Estimates, from a fitted model

For each compound: ML-estimated polycrystalline shear modulus [GPa]; ML-estimated melting point [kelvin]; ML-estimated Debye temperature [K]
HfC₀.₈₇₃N₀.₀₉₇ is 195 3839 548
SrCdC₂O₆ is 31.5 1405 387
VO4 is 13.3 459 292
Ni2MgO (P63/mmc) is 68 1610 439
Cu0.92Ir0.08 is 54 1256 324
Ti₃Si₀.₆₂Ge₀.₃₈C₂ (P6₃/mmc, #194) is 135 2464 744
NbCuSb is 56 1473 280
Mn2AlC (P63/mmc) is 94 1634 595
RuCr₂C is 137 1908 564
Co₃Zr₂Ag₃O₇ is 48.5 1548 334
Lu2Rh7 is 76 2003 297
Sc0.05Fe2.875Ca0.081Mg0.069Al1.9Si3O12 is 95 1735 717
EuRuSe is 39.7 1685 230
Tb₂RbS is 14.3 1480 165
As₂C₂ is 58 1218 418
V₂EuLi₃O₈ is 40.0 1423 443
CaSm2Al2Se7 is 25.4 1379 244
F is 3.52 78.0 157
LuBr3 is 9.2 1227 136
NiW2 is 128 2296 376
Nd₂SrSm₂O₇ is 62 2333 391
Ni₂.₉₆Ag₀.₀₈Al₀.₈₈Ta₀.₀₈ is 81 1511 459
B2MnO4 is 86 1585 759
Pb₂Al₃ErO₈ (Pn-3m, #224) is 39.6 1704 344
Co₃CsBr₇ is 7.2 799 132
ZnZrO₃ is 73 1924 503
Hf2Ta is 31.2 2252 151
LiEuF₃ is 40.3 1264 391
BaBi2(SO4)4 is 26.0 949 304
TlKBr₂ is 7.4 735 129
Fe2Se3 is 18.4 1050 214
Ta₀.₉₉Nb₀.₀₁C₀.₉₈ (Fm-3m, #225) is 221 4130 594